Ni$_{3}$Pt$_{4}$ (I4/mmm, tetragonal) was studied in ML-r2SCAN, where its interband ε2 (5 eV) equals 5.17.